Within ML-HSEsol, CaAs2O4 [C2/m] is found to have an estimated bandgap of 4.63 eV.
CaMn4O5 [Cmc2_1] was studied in ML-DFT-HSE06, where its estimated bandgap equals 2.37 eV.
Cu3Ti2TaO8 [C2/m] was studied in ML-DFT-HSE06, where its estimated bandgap equals 2.40 eV.
Within ML-DFT-HSE06, Cr4B4SSe7 [P2] is found to have an estimated bandgap of 0.42 eV.
Within ML-DFT-HSE06, Ca3SbP [R3c] is found to have an estimated bandgap of 1.89 eV.
Within ML-DFT-HSE06, CsPd5AlS2 [P4/mmm] is found to have an estimated bandgap of 0.00 eV.
Within ML-DFT-HSE06, Mn8AlSi15O40 [P1] is found to have an estimated bandgap of 2.83 eV.
Within ML-DD-r²SCANH with spin-orbit coupling, Cs2NiTe2S [P-1] is found to have an estimated bandgap of 1.54 eV.
BaAg2HgF6 [P-1] was studied in ML-DFT-HSE06, where its estimated bandgap equals 2.85 eV.
MnCr2CuF15 [C2/c] was studied in ML-DFT-HSE06, where its estimated bandgap equals 2.49 eV.
Within ML-DFT-HSE06, In3GaTe4 [Pm] is found to have an estimated bandgap of 1.09 eV.
Sn5MnSe6 [Cm] was studied in ML-DFT-HSE06, where its estimated bandgap equals 0.43 eV.
Ni3Sn4Te4Pd9Se12 [P4/nmm] was studied in ML-HSE06 with spin-orbit coupling, where its estimated bandgap equals 0.00 eV.
LiSeScBr6 [P-31c] was studied in ML-DFT-HSE06, where its estimated bandgap equals 3.12 eV.
Within ML-DFT-HSE06, MgIn2GeP4 [I-4] is found to have an estimated bandgap of 1.93 eV.
ZnSnAs [Imm2] was studied in ML-DFT-HSE06, where its estimated bandgap equals 0.00 eV.
Ba2Ga4Sn4SeS15 [P2_1] was studied in ML-DD-RSH-CAM with spin-orbit coupling, where its estimated bandgap equals 3.60 eV.
Mg6Cd4Mo5Se15 [P1] was studied in ML-DFT-HSE06, where its estimated bandgap equals 1.48 eV.
Within ML-DFT-HSE06, Cr2NiGe2Se7 [Fd-3m] is found to have an estimated bandgap of 0.00 eV.
Within ML-HSEsol, Ag8In7CrSe8S8 [C2] is found to have an estimated bandgap of 0.96 eV.
Al2Se2BrCl [Cm] was studied in ML-DFT-HSE06, where its estimated bandgap equals 3.78 eV.
Be3Hg2Sn5As10 [I-4] was studied in ML-HSE06 with spin-orbit coupling, where its estimated bandgap equals 0.53 eV.
Al3SiTe4 [R3m] was studied in ML-DFT-HSE06, where its estimated bandgap equals 1.33 eV.
Within ML-DFT-HSE06, Fr2TcClF5 [I4mm] is found to have an estimated bandgap of 4.31 eV.
CuNiF4 [P2_1/c] was studied in ML-DFT-HSE06, where its estimated bandgap equals 4.36 eV.
Within ML-DFT-HSE06, Eu8TaFe3Ru8N8 [P-4m2] is found to have an estimated bandgap of 0.00 eV.
Ag2GaGeSe4 [I-4] was studied in ML-DFT-HSE06, where its estimated bandgap equals 0.00 eV.
Within ML-DFT-HSE06, Ba2BiSbO6 [R-3] is found to have an estimated bandgap of 2.94 eV.
Y3Al3Co2Cu4O12 [P21] was studied in ML-DFT-HSE06, where its estimated bandgap equals 2.62 eV.
Within ML-DFT-HSE06, RuPdP2 [P2_1/m] is found to have an estimated bandgap of 0.00 eV.
Within ML-DFT-HSE06, CrMoCl4O4 [I4_132] is found to have an estimated bandgap of 2.26 eV.
Within ML-DFT-HSE06, Ti3VTe8 [Pm] is found to have an estimated bandgap of 0.00 eV.